Estimated by a model fitted to DFT

At the surrogate HSE06 level, substitutional Nb on the Hf site and F on the O sublattice on neighbouring sites in monoclinic HfO2 (P21/c) shows a binding energy (positive if they attract) (F_O(-1) + Nb_Hf(-1) → F_O–Nb_Hf(-2)) of 0.27 eV.

At the surrogate HSE06 level, the Ge_Ga-Cu_i pair in β-Ga2O3 shows a complex binding energy for total charge +3 of -0.79 eV.

At the ML-predicted HSE06 level, a complex of substitutional F on the O sublattice and a Zr_Hf substitution in hafnon, HfSiO4 shows a binding energy (positive if they attract) (between neutral defects) of 0.83 eV.

According to ML-HSE06, a nearest-neighbor pair of a Li_i interstitial and Pt in place of one Ge atom in diamond-cubic Ge (Fd-3m) (remark: shallow levels aren't counted) has a 0/-1 ionization level above the VBM of 0.43 eV.

According to ML-estimated HSE06, substitutional Zr on the Si site paired with the O_N substitutional defect at nearest-neighbour distance in beta-Si3N4 (P63/m) (remark: shallow levels aren't counted) has a thermodynamic charge transition level (+1/-1) from the valence band of 3.73 eV.

According to ML-predicted r2SCAN, the Ag_Ta–V_Ta complex in TaC (Fm-3m) (rock-salt) has a migration enthalpy of 4.74 eV.

At the ML-predicted HSE06 level, a Mn interstitial beside a V_Si vacancy in diamond cubic Si (Fd-3m) shows a binding energy (attraction positive) for v_Si(-1) + Mn_i(+1) → v_Si–Mn_i(0) of 2.86 eV.

According to ML-estimated HSE06, an extra Li atom between lattice sites next to Sc on the Si sublattice in alpha-quartz SiO2 (remark: shallow levels aren't counted) has a +1/0 thermodynamic level (from VBM) of 0.57 eV.